Estimated by a model fitted to DFT

TiO2 (P42/mnm), Bi migration by the interstitial mechanism, rutile, charge +5 | estimated r²SCAN | migration barrier: 1.81 eV
ZrO2 (P42/nmc), Mo migration by the interstitial mechanism, tetragonal, charge +1 | estimated r²SCAN | migration barrier: 2.1 eV
MgO (Fm-3m), As migration by the interstitial mechanism, rock-salt, charge +1 | ML-r²SCAN | migration barrier: 1 eV
wurtzite zinc oxide (P63mc, hexagonal), P diffusing interstitially, q=-1 | surrogate r²SCAN | migration barrier: 1.18 eV
garnet YAG (Ia-3d, cubic), W diffusing interstitially, q=+6 | surrogate HSE06 | migration barrier: 1.94 eV
zinc-blende ZnSe (F-43m, cubic), Nb diffusing interstitially, q=+4 | ML-estimated r²SCAN | migration barrier: 1.52 eV
ZrSiO4 (I41/amd), Y migration by the interstitial mechanism, zircon-type, charge +3 | estimated r²SCAN | migration barrier: 0.73 eV
zinc-blende aluminum arsenide (F-43m, cubic), Se diffusing interstitially, q=-2 | ML-r²SCAN | migration barrier: 1.34 eV